Machine-learning estimates, not calculations

{"formula": "ScTe(10-11) (P63/mmc)/VN(100) (Fm-3m) stack", "xc": "ML-estimated r2SCAN+rVV10", "interfacial work of separation [J m⁻²]": 1.46}